Machine-learning estimates, not calculations

1. polar orthorhombic HfO2, nearest-neighbour configuration of Ti on the Hf sublattice and substitutional Ag on the Hf site: ML-predicted HSE06 binding energy associated with Ag_Hf(-1) + Ti_Hf(0) → Ag_Hf–Ti_Hf(-1) 0.43 eV
2. β-Ga2O3, Li on Ga's site next to Mn on Ga's site: ML-estimated HSE06 binding energy (positive if they attract) (Li_Ga(-2) + Mn_Ga(+1) → Li_Ga–Mn_Ga(-1)) 1.14 eV
3. 4H-SiC, complex of Pt substituting for Si and the N-on-C substitution at nearest-neighbour separation: surrogate HSE06 binding energy (attraction positive) for N_C(+1) + Pt_Si(-1) → N_C–Pt_Si(0) 1.23 eV
4. wurtzite ZnO, Li_i-Li_i pair: estimated HSE06 pair binding energy (Li_i(+1) + Li_i(+1) → Li_i–Li_i(+2)) -0.32 eV
5. diamond, F_C substitutional defect directly beside Be substituting for C: ML-predicted HSE06 binding energy (positive if they attract) (Fermi level at the valence band's top) 4.87 eV
6. wurtzite AlN, Sb_Al substitutional defect and one K atom in place of a host Al atom on neighbouring sites: ML-predicted HSE06 pair binding energy at total charge +2 0.6 eV
7. α-quartz SiO2, Ge on Si's site next to P on Si's site: ML-HSE06 binding energy (positive if they attract) (between neutral defects) 0.66 eV
8. germanium, nearest-neighbour configuration of the B-on-Ge substitution and Sr on the Ge sublattice: ML-HSE06 energy lowering upon pairing, B_Ge(-1) + Sr_Ge(+1) → B_Ge–Sr_Ge(0) 0.85 eV
9. tetragonal SrTiO3, nearest-neighbor pair of Ni replacing a Ti atom and N replacing an O atom: ML-predicted HSE06 energy released by the reaction N_O(-1) + Ni_Ti(-2) → N_O–Ni_Ti(-3) -0.14 eV
10. CuAu-type InGaAs2, first-neighbour pair formed by F occupying one As site and Ni at an interstitial site, an ordered alloy: ML-estimated HSE06 binding energy in the neutral charge state 0.65 eV
11. theta-Al2O3 (C2/m), Mn on Al's site next to Y on Al's site: estimated HSE06 binding energy (positive if they attract) (Mn_Al(-1) + Y_Al(0) → Mn_Al–Y_Al(-1)) 0.07 eV
12. monoclinic ZrO2, nearest-neighbour configuration of substitutional Zn on the Zr site and one Al atom in place of a host Zr atom: ML-HSE06 stabilization energy of the pair in Al_Zr(0) + Zn_Zr(+1) → Al_Zr–Zn_Zr(+1) 1.26 eV
13. HfZrO4 (Pc), complex of Al on the Zr site and a Mn atom at an interstitial site, an ordered alloy: ML-estimated HSE06 binding energy of the +1 complex 1.4 eV
14. wurtzite GaN (P63mc), interstitial H next to interstitial Na: surrogate HSE06 binding energy associated with H_i(-1) + Na_i(+1) → H_i–Na_i(0) 0.92 eV
15. rutile SnO2, single Sc atom replacing Sn next to the N_O substitutional defect: ML-HSE06 energy lowering upon pairing, N_O(0) + Sc_Sn(-1) → N_O–Sc_Sn(-1) -0.11 eV
16. α-quartz GeO2 (P3121), one Fe atom in an interstitial position and Y occupying one Ge site on neighbouring sites: ML-HSE06 binding energy at E_F = the conduction band's bottom 0.51 eV